| Formula | Symmetry | Functional | Formation enthalpy [eV per atom] |
|---|---|---|---|
| MgSi5As2 | P-4m2, No. 115 | ML-r2SCAN+rVV10 | -0.11 |